# Values estimated by a neural network (not simulated directly)

[ML-r2SCAN+D3] amorphous Ge23Sb26Te39As12 (remark: a learned potential made the glass): formation energy per atom = 0.0 eV/atom
[ML-hybrid DFT (HSE06)] ScIn2IrS6 (R-3): predicted energy band gap = 2.1 eV
[ML-DFT (r2SCAN)] Mg8SbP7 (P21/c): static εr = 21
[ML-r2SCAN+rVV10] bilayer VRuTe4 (remark: this method failed a lab check): work of separation = 0.38 J/m2
[ML-DFT (r2SCAN)] magnesium in copper at 900 K: Gibbs free energy of grain boundary segregation = -0.4 eV
[ML-r2SCAN and HSE06] CaSrCu2O4 (Amm2): static εr = 12
[ML-r2SCAN+rVV10] Li2Cu3PoW6O24 (P-1): ΔHf = -2.0 eV/atom
[ML-r2SCAN+U] Ag2Ni7O14(010) surface (P-1): specific surface energy = 0.9 J/m2
[ML-DFT (r2SCAN)] Y7Hf2In (C2/m): K0 = 51 GPa
[ML-r2SCAN+rVV10 with HSE06 band edges] ZnGeN2(100)/Ba3P2O8(0001) heterostructure: VBM of ZnGeN2 relative to Ba3P2O8 = 1.3 eV
[ML-r2SCAN+rVV10] glassy Te49Ge32As19 (remark: a learned potential made the glass): dens. = 5.3 g/cm^3
[ML-HSE06 + spin-orbit coupling] AlP/In0.4375Ga0.5625As0.5625P0.4375, strained to InP (001) (remark: this method failed a lab check): CBM of In0.4375Ga0.5625As0.5625P0.4375 relative to AlP = 0.0 eV
[ML-DFT (r2SCAN)] glassy BaO/ZnO-doped GeO2 (10 mol% BaO and 8 mol% ZnO) (remark: a learned potential made the glass): DC dielectric constant = 8
[ML-r2SCAN+U] Na3Ca4Ag3Sb2O12 (R3): electron band mass = 0.4 mₑ
[ML-r2SCAN+rVV10 with HSE06 band edges] SiSe2 (P21/c), F on Se's site (remark: further charges may be stable): trap level Et − Ev (0/+) = 1.3 eV
[ML-DFT (r2SCAN)] RaCu2S2 (I4/mmm): electron band mass = 0.3 mₑ
[ML-r2SCAN+rVV10] TaS5(021) surface (Cmcm): specific surface energy = 0.2 J/m2
[ML-DFT (r2SCAN)] PbBi2O4 (I4/mmm): clamped-ion permittivity ε∞ computed with the r2SCAN functional = 7.1
[ML-DFT (r2SCAN)] stack with a mixed oxide of technetium (75%) and tellurium (25%) between amorphous SiO2 and amorphous HfO2 (remark: a learned potential made the glass; this method failed a lab check; the HfO2 is largely crystalline): threshold voltage shift ΔVth = -0.34 V
[ML-DFT (r2SCAN)] Tl2LaHoO6 (Pc): electron band mass = 0.4 mₑ
[ML-hybrid DFT (HSE06)] SrLaAgSe2S (Cmcm), F incorporated on the Se sublattice (remark: further charges may be stable): acceptor ionization energy (-/0) = 2.2 eV
[ML-r2SCAN with HSE06 band edges] indium arsenate (P21/c), In vacancy (remark: further charges may be stable): trap level Et − Ev (0/+) = 1.3 eV
[ML-DFT (r2SCAN)] Mg4HfN4 (Pnnm): shear modulus G = 65 GPa
[ML-r2SCAN+U] CdTa2O6 (P42/mnm), neutral O vacancy, O-rich: ΔEf = 5.2 eV